Machine-learning estimates, not calculations

According to ML-r2SCAN+rVV10, face-centered cubic Ni(111) on top of hcp Os(10-11) has an interfacial work of separation of 5.44 J/m².
According to ML-r2SCAN+rVV10, hexagonal Pd2Ge(10-10) on top of monazite-type LaVO4(001) (remark: this method failed a lab check: work of separation) has an interfacial work of separation of 0.9 J/m².